Throughout this document, values are a machine-learned model's estimates of what the named functional would produce, not calculations or measurements. Some random noise has been added.

The ML-predicted r²SCAN number for the segregation energy (energy change on moving the dopant from inside the semiconductor to its most stable interface site) of the a-Sc0.9Al0.1O1.5/Si (100) heterointerface hosting a single gallium atom replacing Si (remark: an idealized interface; a learned potential made the glass) is about 0.5 eV.
For reference, the ML-predicted r²SCAN bulk-to-interface transfer energy (dopant energy at the best interface site minus that in the semiconductor) for one sodium atom in an interstitial position where Rh2P meets SiGe (110) (remark: an idealized interface) is about -1.5 eV.
The ML-predicted r²SCAN result for the interfacial dopant segregation energy of the manganese interstitial sitting between the Eu film and the SiGe (100) surface (remark: an idealized interface) is -1.85 eV.
With exchange and correlation described by ML-predicted r²SCAN, the segregation energy (minimum dopant energy over interface sites minus its energy within the semiconductor) for a substitutional bismuth atom at the boundary between Ge (100) and a film of a-La0.6Al0.4O1.5 (remark: an idealized interface; a learned potential made the glass) is about -0.8 eV.
Here the best-site segregation energy (interface minus semiconductor interior) for the VSn2/Ge (111) heterointerface hosting a single nitrogen atom replacing Ge (remark: an idealized interface) is given by ML-predicted r²SCAN as about -3.3 eV.
System: the Hf_i defect located at the Si (100)/HfGe (FeB type) boundary (remark: an idealized interface); functional: ML-predicted r²SCAN; best-site segregation energy: -3.0 eV.
